Surrogate-model predictions

Formula & Space group & System & Method & Binding energy, neutral complex from neutral partners [eV] \\
\hline
monoclinic HfO2 & P21/c & one Al atom in place of a host Hf atom immediately neighbouring a single P atom replacing O & estimated HSE06 & 3.36 \\